# Predictions of a model fitted to DFT for possibly hypothetical materials (not simulated directly)

* Sn2AuAl [Amm2]: ML-r2SCAN interband ε$_{2}$ averaged over 800–2500 nm 41
* tetragonal Sr$_{3}$Ce$_{2}$O$_{7}$ [I4/mmm]: ML-r2SCAN normal-incidence reflectance below the band gap 0.12